- TcO (Pm-3m): ML-r²SCAN compressional wave velocity 7.40 km s⁻¹
- Hg2MnSnSe4 (I-42m): ML-r²SCAN compressional wave velocity 2.91 km s⁻¹
- Sc9TeP2Se3 (P-3m1): ML-r²SCAN compressional wave velocity 5.65 km s⁻¹
- La6CoRh2Au (R3): ML-r²SCAN compressional wave velocity 2.83 km s⁻¹
- In2Pt2S5O20 (C2/c): ML-r²SCAN compressional wave velocity 4.03 km s⁻¹
- Ir2AuSn2 (C2/m): ML-r²SCAN compressional wave velocity 3.97 km s⁻¹
- NiCu3 (Pnma): ML-r²SCAN compressional wave velocity 5.32 km s⁻¹
- ThSc2Si2 (I4/mmm): ML-r²SCAN compressional wave velocity 5.47 km s⁻¹
- Ti4Al5Au36 (C2/m): ML-r²SCAN compressional wave velocity 3.37 km s⁻¹
- CaPd4 (I4/m): ML-r²SCAN compressional wave velocity 4.36 km s⁻¹
- Ca2Nb3AgSn3S9 (Cmcm): ML-r²SCAN compressional wave velocity 4.58 km s⁻¹
- La4PdCu (P4/mcc): ML-r²SCAN compressional wave velocity 2.93 km s⁻¹
- Pt2O3 (C2/m): ML-r²SCAN compressional wave velocity 4.75 km s⁻¹
- Er2Ge2O7 (P21/c): ML-r²SCAN compressional wave velocity 5.54 km s⁻¹
- ScHfPd6 (Fm-3m): ML-r²SCAN compressional wave velocity 5.04 km s⁻¹
- Mg6Al5NO17 (R32): ML-r²SCAN compressional wave velocity 9.13 km s⁻¹
- BaAgIr6 (P4/mmm): ML-r²SCAN compressional wave velocity 3.87 km s⁻¹
- CaCoIn5 (P4/mmm): ML-r²SCAN compressional wave velocity 3.84 km s⁻¹
- Sr8Ga2Se4S7 (P1): ML-r²SCAN+rVV10 compressional wave velocity 4.48 km s⁻¹
- Rb2Nb6WCl18 (R-3): ML-r²SCAN+U compressional wave velocity 3.40 km s⁻¹
- La15Sn3Bi16As3 (Pmm2): ML-r²SCAN+rVV10 compressional wave velocity 3.40 km s⁻¹
- Sb4MoRu (P4/mmm): ML-r²SCAN compressional wave velocity 5.01 km s⁻¹
- Cr8Co35P2Ru (C2/m): ML-r²SCAN compressional wave velocity 5.88 km s⁻¹
- Li2SrSiO4 (P3121): ML-r²SCAN compressional wave velocity 7.18 km s⁻¹